The numbers that follow are not calculations or measurements: all are machine-learned estimates of what the specified method would give. Some random noise has been added.

For vanadium in an interstitial position paired with an In substitutional on Si in sinoite (Si₂N₂O), the binding energy (neutral defects, energy cost of separating the pair) expected from ML-estimated HSE is 5.2 eV.
Modelling the As–Cl complex (As$_{\mathrm{O}}$–Cl$_{\mathrm{i}}$) in bromellite (beryllium oxide) with ML-estimated HSE, one finds that the binding energy (positive if they attract) (between neutral defects) is 1.1 eV.
When the C(B)–Na(i) complex in h-BN is treated with ML-estimated HSE, the complex binding energy for neutral pair from neutral constituents (energy cost of separating the pair) is 2.0 eV.
Here the interstitial trapping energy for the vacancy-centred Bi4V cluster in Si-I with interstitial Ti attached (remark: all defects neutral) is given by ML-estimated HSE as about 0.8 eV.
Using ML-estimated r²SCAN, we find that the relaxed work of separation (cost per unit area of detaching the film, with the impurity on the more favourable face) for the interface between Bi(0001) and Nb$_{2}$O$_{5}$(111) containing Zr at 11.9 atoms per nm² (remark: not checked against measurements) is 2.0 J m⁻².
In ML-estimated HSE, the binding energy (neutral pair from neutral constituents, energy released on pairing) associated with the (v_O–Ru_Al) defect complex in theta-Al₂O₃ is about 1.6 eV.
This section concerns an interface between WB and Si(001) containing an interstitial Zn atom (remark: an idealized interface), whose best-site segregation energy (interface minus semiconductor interior) in ML-estimated r²SCAN is -2.1 eV.
In the case of the In_Si substitutional defect at the junction of amorphous Ta$_{0.7}$Ga$_{0.3}$O$_{2.2}$ and Si(001) (remark: an idealized interface; a learned potential made the glass), the solute segregation energy (energy with the dopant at its preferred interface site less that with it in the semiconductor) from ML-estimated r²SCAN is about -0.17 eV.
Q: What is the ML-estimated r²SCAN bulk-to-interface segregation energy for the Mg/SiGe(001) interface with one vanadium atom in an interstitial position (remark: an idealized interface)? A: -2.2 eV.
Entry for the Ta_i defect where Zr$_{2}$Si meets Si(111) (remark: an idealized interface): ML-estimated r²SCAN segregation energy (dopant energy at the best interface site minus that inside the semiconductor) = about -2.5 eV.
The ML-estimated HSE binding energy of the complex (positive means attraction) for neutral defects for interstitial C next to interstitial Ti in diamond-cubic Ge (Fd-3m) is 1.9 eV.
The entry for the defect in Ge made by adding interstitial Zr to a single In2V defect records the ML-estimated HSE neutral-interstitial binding energy as 1.9 eV.
This section concerns an overlayer of In(101) on MoSi-terminated Mo$_{3}$Si(001) with 10.9 atoms/nm² of B at the buried interface (remark: not checked against measurements), whose work of separation after relaxation in ML-estimated r²SCAN is 0.93 J m⁻².
Next is a complex of N in an interstitial position and a Hf interstitial in monoclinic hafnium dioxide (P21/c, #14), where ML-estimated HSE puts the E_bind for neutral defects (positive if bound) at 4.40 eV.
ML-estimated r²SCAN predicts the segregation energy (negative when the best interface site is more stable than a site inside the semiconductor) for the vanadium interstitial at the interface of ZrIr$_{2}$ on Si(001) (remark: an idealized interface) to be -1.05 eV.
With ML-estimated r²SCAN, the segregation energy for the Au_i defect at the K/Si(111) interface (remark: an idealized interface) is about -3.3 eV.
